Estimated by a model fitted to DFT

| compound | space group | case | theory | remark | result |
|---|---|---|---|---|---|
| bixbyite In2O3 | - | Ca at the In position neighboring an O self-interstitial (Ca(In)–O(i)) | ML-predicted DFT-HSE06 | shallow levels aren't counted | transition level ε(1+/0) measured down from the CBM 1.36 eV |
| zinc-blende GaAs | - | Li at the Ga position neighboring Si at the As position (Li(Ga)–Si(As)) | ML-predicted DFT-HSE06 | shallow levels aren't counted | transition level ε(0/1-) measured down from the CBM 1.2 eV |
| beta-Ga2O3 | C2/m | Re on Ga's site next to Sn on Ga's site | ML-DFT-HSE06 | shallow levels aren't counted | transition level ε(4+/3+) measured down from the CBM 3.08 eV |
| 4H-SiC | No. 186 | Fe interstitial neighboring a Na interstitial (Fe(i)–Na(i)) | ML-estimated DFT-HSE06 | shallow levels aren't counted | transition level ε(2+/1+) measured down from the CBM 1.56 eV |
| hexagonal La2O3 | - | Na at the La position neighboring a Co interstitial (Na(La)–Co(i)) | ML-predicted DFT-HSE06 | shallow levels aren't counted | transition level ε(2+/1+) measured down from the CBM 4.82 eV |
| B3 AlAs | - | B at the Al position neighboring N at the As position (B(Al)–N(As)) | surrogate DFT-HSE06 | shallow levels aren't counted | transition level ε(0/2-) measured down from the CBM 0.23 eV |
| zinc-blende ZnSe | F-43m | Ni on Zn's site next to Si on Se's site | ML-DFT-HSE06 | shallow levels aren't counted | transition level ε(0/1-) measured down from the CBM 1.22 eV |
| beta-Si3N4 | No. 176 | C at the Si position neighboring a Fe interstitial (C(Si)–Fe(i)) | ML-DFT-HSE06 | shallow levels aren't counted | transition level ε(1-/2-) measured down from the CBM 1.25 eV |